Machine-learning estimates, not calculations

We ran surrogate hybrid DFT (HSE06) on the (Nb_Hf–W_Hf) defect complex in m-hafnium oxide and found that its pairing energy (energy cost of separating the pair) for Fermi level at the host's own trapped hole's level is -0.23 eV.
We ran surrogate DFT (r2SCAN) on B diffusing interstitially in β-gallium oxide (+1 charge state) and found that its migration barrier is 1.32 eV.